Surrogate-model predictions for known or invented materials.

orthorhombic Lu(OB)₂Br (Ima2), at a temperature of 300 K / ML-r2SCAN+rVV10 / median phonon lifetime (heat-carrying modes) 4.00 ps
cubic Cs₂SrGeBr₆ (Fm3̄m) / ML-r2SCAN + SOC / valence-band linear Rashba/Dresselhaus spin-splitting coefficient 0.0000 eV Å
cubic Ru₂CuBi (Fm3̄m) / ML-r²SCAN / absorptive part of the interband relative permittivity at 0.5 eV 42.0
SrV4O4(SbO4)4 (P1) / ML-r2SCAN+U / Pugh's ratio B/G 1.62